B6 Ca1 Li3 Na1 O12 (space group R$\bar{3}$) by ML-DFT-r2SCAN -> longitudinal sound speed 7.14 km/s
Cu1 Fe2 Pd1 (space group P4/mmm) by ML-DFT-r2SCAN -> longitudinal sound speed 5.30 km/s
Sr3Ca12Y (space group P4/mmm) by ML-DFT-r2SCAN -> longitudinal sound speed 3.85 km/s
Au1 Ca6 Zn5 (space group R$\bar{3}$m) by ML-DFT-r2SCAN -> longitudinal sound speed 3.97 km/s
Ca1 Cu1 Zn1 (space group C2/m) by ML-DFT-r2SCAN -> longitudinal sound speed 4.13 km/s
Al1 Cu1 Pt2 Sc4 (space group R$\bar{3}$m) by ML-DFT-r2SCAN -> longitudinal sound speed 4.81 km/s
Cu1 Mg4 Pt3 Zr1 (space group Cmcm) by ML-DFT-r2SCAN -> longitudinal sound speed 4.25 km/s
Cu1 La1 Ru4 (space group P$\bar{6}$m2) by ML-DFT-r2SCAN -> longitudinal sound speed 5.08 km/s